ML estimates (not calculations).

Within ML-HSE06 with spin–orbit coupling, the ZnSe/Si0.71875Ge0.21875Sn0.0625 heterojunction, pseudomorphic on GaAs(001) (remark: this method failed a lab check) is found to have a valence band offset E_v(ZnSe) − E_v(Si0.71875Ge0.21875Sn0.0625) of -1.04 eV.